triclinic barium lithium scandium selenide BaLiScSe₃ [P1̄] by ML-r²SCAN with spin–orbit coupling => SOC-induced valence-band spin splitting 0.0 meV
rhombohedral Pt₂Te₃ (0001)/cubic TaN (100) by ML-r²SCAN+rVV10 => V_CPD 1.6 eV
rhombohedral yttrium scandium phosphide Y₃ScP₄ [R3m] by ML-DFT-r2SCAN => lowest-energy plasmon 16 eV
SnNb2N4 [Cmcm] by ML-DFT-r2SCAN => unscreened plasma energy (minimum over polarisation directions) 1.3 eV
orthorhombic C₆H₆N₄NiS₂ [P2₁2₁2₁], temp. 300 K by ML-DFT-r2SCAN => κ_lat (c axis) 1.2 W/m·K
tetragonal intermetallic ScRhPtIn [I4̄m2] by ML-DFT-r2SCAN => CIELAB lightness L* 77
tetragonal intermetallic Sr₃Zn₁₉Ga₉ [I4mm] by ML-DFT-r2SCAN => mean ε2 over 800–2500 nm (interband only, no Drude term) 70
rhombohedral barium cobalt sulfide Ba₄CoS₆ [R3̄c] by ML-r²SCAN+U shifted to the HSE06 gap => energy at which direct absorption first reaches 1 per micrometre 1.1 eV
amorphous Ta60B36Ca4 oxide by ML-r²SCAN+rVV10 (remark: a learned potential made the glass) => average number of nearest neighbors per cation 4.9
LaCr6S8 [R-3] by ML-DFT-r2SCAN => highest spin moment in any atom-centred sphere 2.9 Bohr magnetons
orthorhombic NaZn₂Se₂O₇H [Pnma] by ML-DFT-r2SCAN => specific heat at constant volume at 298 K 0.57 kJ/(kg K)
triclinic lanthanum gold sulfide LaAu₅S₄ [P1̄] by ML-r²SCAN shifted to the HSE06 gap => birefringence at a wavelength of 589 nm 0.6